Estimates for ideal, clean interfaces

With ML-predicted r²SCAN+rVV10, we obtain for hexagonal LiPd (10-11) with a tetragonal TaAs (103) overlayer an ideal work of separation (W_sep) of 2.02 J/m2.

With ML-predicted r²SCAN+rVV10, we obtain for Fm-3m Ag(100) on P6222 NbSi2(0001) an ideal work of separation (W_sep) of 2.29 J/m2.

With ML-predicted r²SCAN+rVV10, we obtain for tetragonal Ag2BaGeS4 (001) with a cubic GeTe (100) overlayer an ideal work of separation (W_sep) of 0.37 J/m2.

Calculations on tetragonal Ni3P (100) with a hexagonal Zr5Al3C (10-11) overlayer with ML-predicted r²SCAN+rVV10 yield an ideal work of separation (W_sep) of 3.99 J/m2.

With ML-predicted r²SCAN+rVV10, we obtain for bcc K (100) with a TaN (10-10) (P-6m2) overlayer an ideal work of separation (W_sep) of 1.08 J/m2.

With ML-predicted r²SCAN+rVV10, we obtain for cubic KCl (110) with a monoclinic Cu2SiS3 (010) overlayer an ideal work of separation (W_sep) of 0.36 J/m2.

With ML-predicted r²SCAN+rVV10, we obtain for tetragonal YSi2 (103) with a C15 NdPt2 (100) overlayer an ideal work of separation (W_sep) of 2.96 J/m2.

Calculations on cubic GaP (100) with a cubic CoSi2 (110) overlayer with ML-predicted r²SCAN+rVV10 (remark: this method failed a lab check: work of separation) yield an ideal work of separation (W_sep) of 2.07 J/m2.

With ML-predicted r²SCAN+rVV10, we obtain for CsCl-type SmRh (110) with a tetragonal CuAl2 (110) overlayer an ideal work of separation (W_sep) of 2.79 J/m2.

Calculations on cubic GaP (110) with a tetragonal Cu2CdSnS4 (001) overlayer with ML-predicted r²SCAN+rVV10 yield an ideal work of separation (W_sep) of 0.48 J/m2.

Calculations on orthorhombic RuB2 (110) with a β-Mn-type Mo3Al2C (110) overlayer with ML-predicted r²SCAN+rVV10 yield an ideal work of separation (W_sep) of 4.12 J/m2.

Calculations on La(111) on NbB(111) (CrB structure) with ML-predicted r²SCAN+rVV10 (remark: this method has passed no lab check, and failed one on pairs that react) yield a separation work of 2.97 J/m2.

With ML-predicted r²SCAN+rVV10, we obtain for orthorhombic LaRh (010) with a cubic MgAg (100) overlayer an ideal work of separation (W_sep) of 1.61 J/m2.

With ML-predicted r²SCAN+rVV10, we obtain for fcc Pt (100) with a trigonal SiTe2 (10-10) overlayer an ideal work of separation (W_sep) of 2.92 J/m2.

Calculations on orthorhombic SiS2 (100) with an orthorhombic HfSi2 (001) overlayer with ML-predicted r²SCAN+rVV10 (remark: this method failed a lab check: work of separation) yield an ideal work of separation (W_sep) of 0.33 J/m2.

Calculations on rhombohedral InSe (0001) with a B2 ErMg (111) overlayer with ML-predicted r²SCAN+rVV10 (remark: this method failed a lab check: work of separation) yield an ideal work of separation (W_sep) of 2.43 J/m2.

With ML-predicted r²SCAN+rVV10, we obtain for P41212 Ti5Si4(100) on P-3m1 Pr2O2S(0001) (remark: this method failed a lab check: work of separation) an ideal work of separation (W_sep) of 1.75 J/m2.

Calculations on Ce (001) bonded to Ti-ended Ti3AlC2 (0001) with ML-predicted r²SCAN+rVV10 (remark: this method has passed no lab check, and failed one on pairs that react) yield a separation work of 2.82 J/m2.

With ML-predicted r²SCAN+rVV10, we obtain for Sc(0001) on HfGeO4(001) (scheelite structure) (remark: this method failed a lab check: a work of adhesion's change between two substrates) a separation work of 4 J/m2.

Calculations on Pnma ZrPtGe(100) on Pm-3m NdCd(100) with ML-predicted r²SCAN+rVV10 yield an ideal work of separation (W_sep) of 3.59 J/m2.

With ML-predicted r²SCAN+rVV10, we obtain for Pm-3m TiRe(100) on Im-3m Mo(100) an ideal work of separation (W_sep) of 8.71 J/m2.

Calculations on cubic BAs (110) with a rhombohedral InSe (0001) overlayer with ML-predicted r²SCAN+rVV10 yield an ideal work of separation (W_sep) of 0.27 J/m2.

Calculations on I4/mmm Sr4P2O(001) on I-42m Zr3GeO8(001) with ML-predicted r²SCAN+rVV10 yield an ideal work of separation (W_sep) of 1.16 J/m2.

Calculations on cubic AgBr (100) with a tetragonal YSi2 (001) overlayer with ML-predicted r²SCAN+rVV10 (remark: this method failed a lab check: work of separation) yield an ideal work of separation (W_sep) of 1.2 J/m2.